Estimated by a model fitted to DFT

{"formula": "BN", "sg": "F-43m", "case": "C atom occupying a B site paired with a F atom occupying a N site", "xc": "estimated HSE06", "remark": "shallow levels aren't counted", "transition level above valence band (+3/+2) [eV]": 1.94}
{"formula": "α-Al2O3", "case": "C at a site normally held by Al next to As on the O sublattice", "xc": "ML-HSE06", "remark": "shallow levels aren't counted", "transition level above valence band (+2/+1) [eV]": 2.4}